{"formula": "BaMgTe2", "sg": "P4/nmm", "xc": "ML-DFT (r2SCAN)", "bandgap (r2SCAN, SOC not included) [eV]": 1.63}
{"formula": "Mg3N2 (magnesium nitride)", "sg": "C2/m", "xc": "ML-DFT (r2SCAN)", "bandgap (r2SCAN, SOC not included) [eV]": 2.11}